Crystal; Functional; Remark; n-type Schottky barrier height [eV]
CuZn/AlGaAs2(110) interface; ML-r²SCAN with HSE06 band edges; this method failed a lab check; 0.98
Ti2Ga3 on AlN(0001); ML-r²SCAN with HSE06 band edges; this method failed a lab check; 2.59
MgAg/Si(110) interface; ML-r²SCAN with HSE06 band edges; this method failed a lab check; 0.58
W/3C-SiC(100) interface; ML-r²SCAN with HSE06 band edges; this method failed a lab check; 0.53
CrP2/AlP(001) interface; ML-r²SCAN with HSE06 band edges; this method failed a lab check; 0.79
IrTe2/AlN(10-10) interface; ML-r²SCAN with HSE06 band edges; this method failed a lab check; 3.08
AuAl2/β-Ga2O3(-201) interface; ML-r²SCAN with HSE06 band edges; this method failed a lab check; -0.25
RuGa/Si(111) interface, with Hf segregation; ML-r²SCAN with HSE06 band edges; this method failed a lab check; 0.52
Rh2P on β-Ga2O3(100); ML-r²SCAN with HSE06 band edges; this method failed a lab check; 0.84
TaPt2/GaN(000-1) interface; ML-r²SCAN with HSE06 band edges; this method failed a lab check; 1.32
Pt3Sn/AlGaAs2(001) interface; ML-r²SCAN with HSE06 band edges; this method failed a lab check; 0.93
HfRh/Si(110) interface, with Ga segregation; ML-r²SCAN with HSE06 band edges; this method failed a lab check; 0.53
Mo5Si3/Ge(100) interface; ML-r²SCAN with HSE06 band edges; this method failed a lab check; 0.62
YB2 on ZnSe(001); ML-r²SCAN with HSE06 band edges; this method failed a lab check; 0.62
ScZn/GaN(0001) interface; ML-r²SCAN with HSE06 band edges; this method failed a lab check; 0.73
Zr2Ag/c-BN(001) interface; ML-r²SCAN with HSE06 band edges; this method failed a lab check; 3.09